# A fitted model's guesses for known or invented materials (not simulated directly)

- Ba₃PbUS₆ (R3̄c): ML-r2SCAN+rVV10 effective mass of holes 5 m_0
- Cs₂Zn₄Ta₄O₁₅ (C2/c): ML-DFT-r2SCAN effective mass of holes 6 m_0
- Au₂ZrTiO₅ (Cm): ML-r2SCAN+U effective mass of holes 1.2 m_0
- Cs₃Tl(SeO₄)₂ (P3̄m1): ML-DFT-r2SCAN effective mass of holes 3.2 m_0
- KTaSi₂O₇ (P4bm): ML-DFT-r2SCAN effective mass of holes 2.4 m_0
- C12H12N4O4Zn (P-1): ML-r2SCAN+rVV10 effective mass of holes 10 m_0
- Cs₆Pb₅GaBr₁₈ (P1̄): ML-r2SCAN+rVV10 effective mass of holes 1.1 m_0
- Ca3AlN3 (Cmcm): ML-DFT-r2SCAN effective mass of holes 1.0 m_0
- Ba₆N₃IBr₂ (P1̄): ML-r2SCAN+rVV10 effective mass of holes 4 m_0
- Sr2GaTaO6 (Fm-3m): ML-DFT-r2SCAN effective mass of holes 1.7 m_0
- CaBiSe₂F (P4/nmm): ML-r2SCAN+rVV10 effective mass of holes 0.20 m_0
- AuTlO4 (P21/m): ML-r2SCAN+U effective mass of holes 2.3 m_0